Estimates for ideal, clean interfaces

Rh(001) on Nb-ended Nb2AlC(0001) (211 MAX structure) was studied in surrogate r2SCAN+rVV10 (remark: this method has passed no lab check, and failed one on pairs that react), where its ideal work of separation equals 6.5 J/m2.
Within surrogate r2SCAN+rVV10, trigonal SiO2(10-10)/CdCN2(01-12) is found to have an ideal work of separation of 2.2 J/m2.
Within surrogate r2SCAN+rVV10, Mo3Si(111)/Ba2NF(01-12) (remark: this method failed a lab check: work of separation) is found to have an ideal work of separation of 0.92 J/m2.
Ta5B6(010)/RuSb2(101) was studied in surrogate r2SCAN+rVV10 (remark: this method failed a lab check: work of separation), where its ideal work of separation equals 2.83 J/m2.